Surrogate-model predictions

silicon, interstitial N beside an extra, interstitial Be atom by ML-estimated HSE06 => neutral binding energy 1.74 eV
monoclinic HfO2, defect pair of a F interstitial and a vanadium interstitial by ML-HSE => binding energy Eb for EF at the CBM (> 0 is attractive) -0.03 eV
α-Al2O3, Na_Al-Ti_Al complex by ML-predicted HSE06 (remark: shallow levels aren't counted) => ε(-2/-3) referenced to the valence band edge 7.27 eV
orthorhombic Si2N2O, Cl_N-Nb_Si complex by ML-predicted HSE06 (remark: shallow levels aren't counted) => +3/+2 level below the conduction band minimum 4.94 eV